Surrogate-model predictions (not simulated directly)

| crystal | space group | functional | remark | result |
|---|---|---|---|---|
| Cd2HgSe3 | Cmc21 | ML-r2SCAN+rVV10 | - | shear modulus μ 13 GPa |
| tetragonal Nd2O2Te (103) grown on tetragonal NbP (103) | - | ML-r2SCAN+rVV10 | this method failed a lab check | work of interfacial separation 1.2 J m⁻² |